Task: estimate the ML-r²SCAN+rVV10 with HSE06 band edges result for NaErS2(10-14) [R-3m]/CdS(10-10) [P6_3mc] (remark: 4f levels left out).
Answer: valence offset (film less substrate) -0.17 eV